Properties predicted by machine learning for known or invented materials:

ML-r2SCAN gives Ta2Pd2GaSb in I-42d a cohesive energy of 5.24 eV/atom.

ML-r2SCAN+rVV10 gives C4H14CaN2O7 in P-1 a distance to the next conduction band of 0.08 eV.

ML-r2SCAN predicts that Ca9Al13Ag6Bi6 in P4/mmm has an interband ε2 (5 eV) of 5.14.

ML-r2SCAN gives Li15Sc2Mo3Pd4 in P-3m1 a density of 3.94 g/cm³.

ML-r2SCAN predicts that Ca3In8GaAgPt12 in R3m has an interband ε2 (1.5 eV) of 21.6.

ML-r2SCAN predicts that SrCaMoTe4 in Cmme has a cohesive energy of 3.68 eV/atom.

ML-r2SCAN shifted to the HSE06 gap gives Na2Er6Au6S3O14 in I-4 a birefringence at 589 nm of 0.43.

ML-r2SCAN gives Na3PtAl3O8 in R-3m a predicted least direct gap of 3.19 eV.